ML estimates.

Crystal, Symmetry, Method, Colour CIELAB (L*)
Ca2Ti4Ga3Co5Cu2, "P4/mmm, no. 123", ML-DFT-r2SCAN, 77
Sr3Ru2Ga4, C2/m, ML-DFT-r2SCAN, 76
Hf6Zn5Al, Immm, ML-DFT-r2SCAN, 80
Y8Cu3Pt2, "Cmmm, no. 65", ML-DFT-r2SCAN, 78
Sc2RhCu, "P-1, no. 2", ML-DFT-r2SCAN, 74
AuGeIrS3, Cmcm, ML-DFT-r2SCAN, 69
TaPtSe5, "Cmcm, no. 63", ML-r²SCAN+rVV10, 70
Sr2Al4Zn5InAg10, P-4m2, ML-DFT-r2SCAN, 88
Pd2ZrGa, "Pnma, no. 62", ML-DFT-r2SCAN, 78
Pd9SnHf2, "P4/mmm, no. 123", ML-DFT-r2SCAN, 82
La3Mg2ZnGe6Pt8, "P63mc, no. 186", ML-DFT-r2SCAN, 74
PtIrPd, "Pmmn, no. 59", ML-DFT-r2SCAN, 91
Ca2Pd2Cu, "Fdd2, no. 43", ML-DFT-r2SCAN, 75
NiBi3Te, "P21/m, no. 11", ML-r²SCAN+rVV10, 80
Ta7Sb8Te5S15, "Fmmm, no. 69", ML-r²SCAN+rVV10, 69
ZrNi2Ti, "I-4m2, no. 119", ML-DFT-r2SCAN, 77
LaMn2Si, "I4/m, no. 87", ML-DFT-r2SCAN, 75
YSc2V4Si4, "Immm, no. 71", ML-DFT-r2SCAN, 77
Ca3Sc3Cu4Ge6, "P4/mmm, no. 123", ML-DFT-r2SCAN, 75
SrPdGa2Al, "I-4m2, no. 119", ML-DFT-r2SCAN, 78
Ni5AlSb, "P4/mmm, no. 123", ML-DFT-r2SCAN, 84
Sc2W2N3, "P63/mmc, no. 194", ML-DFT-r2SCAN, 72
Sr3Y2Cu, Immm, ML-DFT-r2SCAN, 80
Y3Fe2Sb3, P-62m, ML-DFT-r2SCAN, 72